Estimates, from a fitted model

Columns: ML-estimated bulk modulus B [GPa]; ML-estimated volume per atom [Å³]
P63/mmc Ba3Zn2Al3 | 33 29
P3Se9Zn2 | 21 25
Yb₃TlGe | 46 28
AlAu | 120 16.9
AgC₁₂ (No. 191) | 130 9.4
Ba2Cl0.05Br0.95N | 41 29
NbPd2 | 210 15.3
Gd₆Hf₆SiO₂₃ | 180 12.8